ML-r2SCAN shifted to the HSE06 gap gives monoclinic LiY2AgS4 (space group P2/m, monoclinic) an index of refraction n for 589 nm light of 2.55. ML-r2SCAN+U gives rhombohedral Ni4CoRe2O12 (space group R-3m, rhombohedral) (absolute temperature 300 K) a lattice thermal conductivity κL of 7.1 W/m·K. ML-HSE06, on the structure from r2SCAN, of the electrons alone, at long wavelengths predicts that Mg2MnZn2CdO6 (space group Pc) has a birefringence of 0.024. ML-hybrid DFT (HSE06) gives orthorhombic Ca3O4 (space group Pbam, orthorhombic) a birefringence of 0.068. ML-DFT (r2SCAN) predicts that TaAl2Ba2 (space group P4/nmm) has a free-carrier plasma energy without interband screening of 2.49 eV. ML-r2SCAN+rVV10 with HSE06 band edges gives a Cu3Sn(100) contact to rhombohedral MoS2(0001) (remark: this method failed a lab check) a ΦBp of 0.91 eV. ML-DFT (r2SCAN) gives monoclinic Y3Mo5W2N17 (space group P21/m, monoclinic) a sub-gap reflectivity R of 0.226. ML-DFT (r2SCAN) predicts that orthorhombic ZnNiSc4 (space group Cmcm, orthorhombic) has a longitudinal speed of sound of 5.39 km/s. ML-DFT (r2SCAN) predicts that β-K2CrO4 has an average LO phonon energy of 30.6 meV. ML-DFT (r2SCAN) gives triclinic In4Sn3PtF27 (space group P1, triclinic) a maximum IR mode intensity of 925 km/mol. ML-DFT (r2SCAN) predicts that tetragonal Ru4IrSe (space group P4/mcc, tetragonal) has an E-modulus of 216 GPa. ML-r2SCAN+U shifted to the HSE06 gap predicts that LaFeTeSe6 (space group P-31c) has a Δn(λ → ∞) of 0.28. ML-DFT (r2SCAN) gives SiMo2As (space group P4/mbm) an interband ε2 at 3 eV of 18.4. ML-DFT (r2SCAN) gives monoclinic CaZn11Si6Pt3 (space group C2, monoclinic) a 700–1350 nm absorption cross section per volume of a sphere in water in the small-particle limit of 3.74 μm²/μm³. ML-r2SCAN+rVV10 and r2SCAN gives orthorhombic PbGa2O4 (space group I222, orthorhombic) a valence-band Fröhlich constant of 6.2. ML-DFT (r2SCAN) predicts that rhombohedral Sr7Mg41ZnSn22 (space group R-3m, rhombohedral) has a minimum reflectance of the dip of 54.0 %.